Q: What does ML-HSE06 give for Fr3La(PO4)2 (space group P-3m1)?
A: The estimated E_g^dir (with SOC) is 6.10 eV.

Task: estimate the ML-r2SCAN+rVV10 result for Br3I4K5Mg2S (space group P1, No. 1).
Answer: estimated E_g^dir (with SOC) 3.85 eV

Task: estimate the ML-r2SCAN+rVV10 result for Cs3Li2Rb3Te12Th4 (space group P2, No. 3).
Answer: estimated E_g^dir (with SOC) 1.36 eV

Task: estimate the ML-HSE06 result for Cl6InKRb2 (space group R-3, No. 148).
Answer: estimated E_g^dir (with SOC) 5.43 eV

Task: estimate the ML-HSE06 result for Ba3ZnTa2O9 (space group P-3m1).
Answer: estimated E_g^dir (with SOC) 5.03 eV

Q: What does ML-HSE06 give for Cs2Be2S3 (space group C2/c)?
A: The estimated E_g^dir (with SOC) is 4.27 eV.

Q: What does ML-HSE06 give for F6Na3Sc (space group R3, No. 146)?
A: The estimated E_g^dir (with SOC) is 9.07 eV.

Task: estimate the ML-HSE06 result for FH13MnN18P (space group P-1, No. 2).
Answer: estimated E_g^dir (with SOC) 2.55 eV

Q: What does ML-HSE06 give for AgFr2I6Sc (space group Fm-3m, No. 225)?
A: The estimated E_g^dir (with SOC) is 2.95 eV.

Q: What does ML-r2SCAN+rVV10 give for C2H6N2O (space group P2/m)?
A: The estimated E_g^dir (with SOC) is 5.13 eV.

Q: What does ML-r2SCAN give for BaMoN4Sr2 (space group Pbca, No. 61)?
A: The estimated E_g^dir (with SOC) is 2.58 eV.

Q: What does ML-HSE06 give for Cu2Se2SiTe2Zn (space group Fmm2, No. 42)?
A: The estimated E_g^dir (with SOC) is 0.80 eV.

Task: estimate the ML-HSE06 result for Mg2O7V2 (space group Imma, No. 74).
Answer: estimated E_g^dir (with SOC) 3.95 eV

Task: estimate the ML-HSE06 result for NaRbS2SnTe (space group I4_1md, No. 109).
Answer: estimated E_g^dir (with SOC) 2.39 eV

Task: estimate the ML-HSE06 result for AlAuO2 (space group Cmme, No. 67).
Answer: estimated E_g^dir (with SOC) 1.49 eV

Task: estimate the ML-HSE06 result for CaGa4O8Pb (space group Imm2, No. 44).
Answer: estimated E_g^dir (with SOC) 4.46 eV

Q: What does ML-HSE06 give for AlCa2PSi (space group P2_1/c, No. 14)?
A: The estimated E_g^dir (with SOC) is 0.80 eV.

Task: estimate the ML-r2SCAN result for AtCsO6Sr2 (space group R3, No. 146).
Answer: estimated E_g^dir (with SOC) 1.88 eV

Task: estimate the ML-HSE06 result for C8H16Br4O4Sn (space group Cmcm, No. 63).
Answer: estimated E_g^dir (with SOC) 3.13 eV

Task: estimate the ML-r2SCAN+rVV10 result for AuCs3Se (space group P6_3/mmc, No. 194).
Answer: estimated E_g^dir (with SOC) 1.98 eV

Q: What does ML-r2SCAN+rVV10 give for Mg2Al2Te5 (space group P-3m1)?
A: The estimated E_g^dir (with SOC) is 1.05 eV.

Task: estimate the ML-GW (G0W0@r2SCAN) result for CoO2Sr (space group Pmmn, No. 59).
Answer: estimated E_g^dir (with SOC) 2.48 eV

Task: estimate the ML-HSE06 result for O15SrTi7 (space group P-1, No. 2).
Answer: estimated E_g^dir (with SOC) 4.19 eV

Task: estimate the ML-HSE06 result for Cs7Mg21NaS28Sr3 (space group P2_1/c, No. 14).
Answer: estimated E_g^dir (with SOC) 4.04 eV